We used a machine-learned model to estimate what the named method would give for every value below; these are not calculations or measurements. Some random noise has been added.

Q: What is the estimated r2SCAN meta-GGA segregation energy (minimum dopant energy over interface sites minus its energy within the semiconductor) for an interstitial Au atom at the interface between BaGe and Si (100) (remark: an idealized interface)? A: -3.1 eV.
With the estimated r2SCAN meta-GGA functional, the segregation energy (final minus initial energy as the dopant leaves the semiconductor interior for the best interface site) for substitutional B on the Ge site at the boundary between Ge (110) and a film of NbGe2 (remark: an idealized interface) works out to 0.1 eV.
What does estimated HSE06 hybrid DFT give for the binding energy of the complex (neutral defects, isolated defects minus complex) of a vacancy of Zr next to Be on Si's site in ZrSiO4 (I41/amd)? -0.04 eV.
Here the minimum segregation energy (interface minus semiconductor interior, at the most favourable site) for the Y2C/Si (100) interface with an interstitial Pt atom (remark: an idealized interface) is given by estimated r2SCAN meta-GGA as -3.4 eV.
In the case of a pair made of an interstitial silver atom and a bismuth substitutional (Ag_{i}–Bi_{Si}) in Si, the binding energy of the complex (neutral defects, energy cost of separating the pair) from estimated HSE06 hybrid DFT is -0.1 eV.
The E_bind for neutral pair from neutral constituents (positive = bound) for a pair made of a Mg substitutional on Zn and a S substitutional on Te in ZnTe (F-43m), according to estimated HSE06 hybrid DFT, is 0.75 eV.
Density functional theory with estimated HSE06 hybrid DFT puts the Eb (positive means attraction) for neutral defects for the complex formed by Si-site Pt and interstitial Hf in 3C-silicon carbide (F-43m) at 4.6 eV.
When Hf-site C next to a Ru interstitial defect in o-HfO₂ (Pca2₁) is treated with estimated HSE06 hybrid DFT, the E_bind for neutral pair from neutral constituents (isolated defects minus complex) is about 3.1 eV.
Based on estimated r2SCAN meta-GGA, the relaxed adhesion energy (work per area to split the interface, minimized over which surface keeps the impurity) for the Ga (010)/wurtzite-type BeO (11-20) stack with B impurities at 8.9e14 cm⁻² between the layers (remark: not checked against measurements) is estimated at 0.4 J/m2.
For As on a host lattice site at the interface of TaB2 (AlB2 type) on SiGe (110) (remark: an idealized interface), estimated r2SCAN meta-GGA gives the interfacial segregation energy (energy at the preferred interface site, taking the semiconductor interior as zero) as -1.05 eV.
The predicted best-site segregation energy for the Ti_i defect in the interfacial region of a-Al0.6Ti0.4O1.7/Si (100) (remark: an idealized interface; a learned potential made the glass), using estimated r2SCAN meta-GGA, is -1.2 eV.
For a system consisting of a defect pair of sulfur on the oxygen site and a vacant tin site (S_O–Va_Sn) in cassiterite (stannic oxide), the estimated HSE06 hybrid DFT complex binding energy (neutral pair from neutral constituents, energy cost of separating the pair) is about 6.5 eV.
